Estimated by a model fitted to DFT

When a Li atom occupying a Hf site next to a F interstitial in monoclinic HfO2 is calculated with surrogate HSE06, the neutral complex dissociation energy is 0.63 eV.

We ran ML-predicted HSE06 on a complex of Sc substituting for Al and Y at an Al site in θ-Al2O3 (remark: shallow levels aren't counted) and found that its +1/0 ionization level above the VBM is 0.33 eV.